Estimates, from a fitted model

Columns: ML-estimated lattice constant a [Å]; ML-estimated formation energy [eV/atom]; ML-estimated Debye temperature [K]; ML-estimated polycrystalline shear modulus [GPa]
CdCu2GeSe3.7S0.3 (I-42m) is 5.749 -0.42 236 23.4
ScClO (P4/nmm) is 3.673 -3.34 364 28.7
BIr (P-43n) is 3.663 -0.21 311 89
hexagonal HSnF (P63mc, #186) is 4.281 -1.08 197 10.3
cubic Pt2Sm2O7 (Fd-3m, #227) is 10.26 -2.20 419 87
tetragonal BaFe2As0.44P1.56 (I4/mmm, #139) is 3.910 -0.82 373 53
hexagonal InFeNd3Te7 (P63, #173) is 11.17 -1.15 183 20.5
cubic Al0.934Fe0.156Cu0.182Zr0.728 (Pm-3m, #221) is 6.39 -0.52 426 70
cubic IrCoTb4 (F-43m, #216) is 9.68 -0.45 174 20.0
hexagonal Ta3LiSr4S12 (P63mc, #186) is 7.13 -1.67 256 25.7
rhombohedral Sn2V3KO12 (R-3c, #167) is 8.28 -2.23 379 31.2
Er2CCl2 (P-3m1) is 3.612 -1.79 241 24.4
Na7FeBr12 (R-3) is 10.71 -1.45 161 7.5
K2AuH4 (I4/mmm) is 5.486 -0.23 189 8.0
tetragonal Mg3CaGeN4 (I41/a, #88) is 8.62 -0.92 598 70
rhombohedral Cd3SnRb2F12 (R-3, #148) is 7.67 -2.67 253 18.7
SrFBr0.7I0.3 (P4/nmm) is 4.404 -3.30 221 19.7
hexagonal CoInSm3S7 (P63, #173) is 9.88 -1.70 271 29.3
hexagonal Al2Rh3Sc (P6/mmm, #191) is 4.946 -1.07 458 92
Mn32Al18Fe6Ni43.92Pt0.08 (Pm-3m) is 4.199 -0.31 406 60
LaB2 (P6/mmm) is 3.524 -0.55 541 103
hexagonal Fe2CdDy (P63/mmc, #194) is 5.795 -0.13 265 39.6
hexagonal Sm3Sb5Fe (P63/mcm, #193) is 8.93 -0.89 229 34.8
tetragonal MgSr2N2 (I4/mmm, #139) is 4.197 -0.75 351 35.1
tetragonal Rh4YbP2 (P42/mnm, #136) is 7.83 -0.99 308 68
hexagonal W3Rb2SeO12 (P63, #173) is 7.23 -2.04 261 24.6
rhombohedral TlCr6S8 (R-3, #148) is 7.03 -0.85 315 39.3
tetragonal CaCo1.469Ni0.391As1.2N0.8 (I4/mmm, #139) is 3.899 -0.63 309 54
cubic Dy0.08Tm0.92Al2 (Fd-3m, #227) is 8.07 -0.51 386 59
tetragonal Pb0.21Bi0.79Ti0.5Co0.5O3 (P4mm, #99) is 4.719 -1.87 312 44.6
Ce3NiBi5 (P63/mcm) is 9.96 -0.77 167 25.9
rhombohedral BSe (R-3m, #166) is 3.289 -0.39 345 36.9